Formula & Space group & System & Method & Remark & Result \\
\hline
Al0.625Ga0.375As/In0.375Al0.625P on Si0.375Ge0.625(001) & - & - & ML-HSE06 with spin–orbit coupling & this method failed a lab check & band offset VBM(Al0.625Ga0.375As) − VBM(In0.375Al0.625P) 0.52 eV \\
a-Ge–Mg–Al–O–N (26.8 at.% Ge, 9.8 at.% Mg, 2.8 at.% Al, 46.7 at.% O and 13.9 at.% N) & - & - & ML-DFT (r2SCAN) & a learned potential made the glass & per-atom formation energy -1.96 eV/atom \\
monoclinic CaAl2SiO6 & Cc & - & ML-DFT (r2SCAN) & - & static εr 9.0 \\
Ta5Si3(110) (I4/mcm) on V2O5(001) (P21/m) & - & - & ML-r2SCAN+rVV10 & this method failed a lab check & work of interfacial separation 3.91 J m-2 \\
orthorhombic IrCuZn2 & Cmmm & - & ML-DFT (r2SCAN) & - & rigidity modulus 73 GPa \\
trigonal MnNiGe & P3m1 & - & ML-DFT (r2SCAN) & - & rigidity modulus 53 GPa \\
P4/mmm FePt(101) on P-4m2 AlInAs2(001) [zincblende (100)] & - & - & ML-r2SCAN+rVV10 with HSE06 band edges & this method failed a lab check & barrier height ΦBn 0.65 eV \\
a-In–Zn–Sn–O (25.7 at.% In, 13.5 at.% Zn, 2.9 at.% Sn and 57.9 at.% O) & - & - & ML-r2SCAN+rVV10 & a learned potential made the glass & mass density ρm 6.57 g/cm³ \\
amorphous WTa alloy (atomic ratio W:Ta = 58:42) & - & - & ML-DFT (r2SCAN) & a learned potential made the glass; the modulus is about 15% above a fully relaxed glass's & Young's modulus 188 GPa \\
orthorhombic Fe2Mo3O8 & Cmc21 & - & ML-hybrid DFT (HSE06) & - & clamped-ion dielectric permittivity ε(∞) 6.39 \\
scheelite-type praseodymium orthovanadate & - & - & ML-DFT (r2SCAN) & - & directionally averaged lattice thermal conductivity κl at 300 K for a monoisotopic composition (Peierls–Boltzmann equation, r2SCAN) 6.1 W/(m K) \\
InGaN (25% In)/InAlN (31.25% In) heterojunction on Al0.9375Ga0.0625P(0001) & - & - & ML-HSE06 with spin–orbit coupling & this method failed a lab check & band offset VBM(In0.25Ga0.75N) − VBM(In0.3125Al0.6875N) 0.29 eV \\
cubic Y2Ga2Fe3Ge3 & Im-3m & - & ML-DFT (r2SCAN) & without LO-TO splitting & highest-frequency Γ mode without LO–TO splitting 262 cm-1 \\
a-AsSbH (atomic ratio As:Sb:H = 45:47:8) & - & - & ML-DFT (r2SCAN) & a learned potential made the glass & static dielectric constant 30.8 \\
Cr16B15 & Cmm2 & - & ML-DFT (r2SCAN) & - & enthalpy of formation -0.39 eV/atom \\
Ca2Al2O5 & P212121 & (001) surface, from the bulk band edges & ML-hybrid DFT (HSE06) & - & IP 6.91 eV \\
a-Si–Ta–Y–O (24.5 at.% Si, 5.9 at.% Ta, 2.3 at.% Y and 67.3 at.% O) & - & - & ML-DFT (r2SCAN) & a learned potential made the glass & per-atom formation energy -2.97 eV/atom \\
a-Al–Mg–Si–O (21.3 at.% Al, 19.5 at.% Mg, 2.6 at.% Si and 56.6 at.% O) & - & - & ML-DFT (r2SCAN) & a learned potential made the glass & static dielectric constant 8.7 \\
tetragonal calcium metaantimonate & P42/mnm & - & ML-hybrid DFT (HSE06) & - & clamped-ion dielectric permittivity ε(∞) 3.69 \\
triclinic NaScTe2 & P1 & - & ML-hybrid DFT (HSE06) & - & estimated band-gap energy 1.40 eV \\
NiRhSn4 & P4/mmm & - & ML-DFT (r2SCAN) & - & electron-phonon resistivity at 300 K 11.8 μΩ·cm \\
MgBeSiN2O & Pmc21 & - & ML-DFT (r2SCAN) & - & directionally averaged lattice thermal conductivity κl at 300 K for a monoisotopic composition (Peierls–Boltzmann equation, r2SCAN) 39 W/(m K) \\
In0.5Al0.125Ga0.375As0.6875P0.3125/In0.75Al0.25As0.75P0.25 heterojunction on GaAs(001) & - & - & ML-HSE06 with spin–orbit coupling & this method failed a lab check & band offset VBM(In0.5Al0.125Ga0.375As0.6875P0.3125) − VBM(In0.75Al0.25As0.75P0.25) -0.06 eV \\
monolayer MoSe2 on ZrC(100) & - & - & ML-r2SCAN+rVV10 & - & unrelaxed interfacial cleavage energy 0.56 J m-2 \\
trigonal TcMo3SeS6O & P3m1 & (11-20)-oriented surface & ML-r2SCAN+rVV10 & - & surface energy 2.12 J m-2 \\
orthorhombic Rh4Pt & Immm & - & ML-DFT (r2SCAN) & - & incompressibility 285 GPa \\
Mo3Ru on amorphous HfSiO4 & - & - & ML-DFT (r2SCAN) & a learned potential made the glass; this method failed a lab check & gate electrode EWF 4.21 eV \\
a-Si–B–Li–P–O (25.5 at.% Si, 5 at.% B, 3.2 at.% Li, 1.8 at.% P and 64.5 at.% O) & - & - & ML-r2SCAN with HSE06's shift & a learned potential made the glass; this method failed a lab check & estimated optical band gap Eg from the Tauc plot 7.74 eV \\
LiMoSb2O8 & Cmmm & - & ML-r2SCAN+U & - & electron effective mass 0.88 m_0 \\
monoclinic Cs3Al3In8Hg3Se9S6 & C2/c & (010)-oriented surface & ML-DFT (r2SCAN) & - & IP 4.88 eV \\
orthorhombic TaIBr4 & Pmmn & Ta-on-I antisite (Ta_I) & ML-r2SCAN+rVV10 with HSE06 band edges & further charges may be stable & (0/-) defect level above the top of the valence band 2.05 eV \\
Hf3Sr on amorphous HfO2 & - & - & ML-DFT (r2SCAN) & a learned potential made the glass & work of separation with slabs frozen at the interface geometry 2.77 J m-2 \\